## YMg6Cu6 in Immm
ML-r²SCAN results
average volume per atom: 16.7 Å³/atom

## Mg40CdNi7N32 in Imm2
ML-r2SCANh results
mass density: 3.43 g/cm3

## YSr<sub>4</sub>O<sub>10</sub>B<sub>3</sub> in #8
ML-r2SCAN with spin–orbit coupling results
conduction-electron spin splitting: 0.0 meV

## Ge<sub>2</sub>TeI<sub>2</sub> in #166
ML-r2SCAN and r2SCAN+rVV10 results
ionic part of the relative permittivity: 86

## Ni<sub>9</sub>MoGe<sub>2</sub> in #221
ML-r²SCAN results
Im ε<sub>inter</sub> at ħω = 2 eV: 29.2

## CsNpS<sub>2</sub>O<sub>8</sub> in #14
ML-r²SCAN results
valence-band separation E<sub>v1</sub> − E<sub>v2</sub> within the VBM spin channel: 0.001 eV

## Ag<sub>7</sub>NiCr<sub>2</sub>Zn<sub>3</sub>Er<sub>2</sub> in #31
ML-r²SCAN results
imaginary permittivity ε″ at 633 nm: 16.4

## Al6MgHf in P4/mmm
ML-r²SCAN results
speed of sound (transverse waves): 3.44 km s⁻¹

## Cr<sub>12</sub>Ga<sub>2</sub>Zn<sub>3</sub>S<sub>24</sub> in #119
ML-r²SCAN results
phonon free energy at 50 K: 46.8 meV/atom

## La2Cr2Si2N in C2/m
ML-r²SCAN results
Poisson's coefficient ν: 0.218

## CaF<sub>2</sub>(111)/RbAlF<sub>4</sub>(001)
ML-r2SCAN+rVV10 with HSE06 band edges results
conduction band step from RbAlF<sub>4</sub> to CaF<sub>2</sub>: -2.31 eV

## Sc<sub>4</sub>Si<sub>2</sub>C in #139
ML-r²SCAN results
σ<sub>abs</sub>/V for a small spherical nanoparticle in water at λ = 400–700 nm: 15.5 μm²/μm³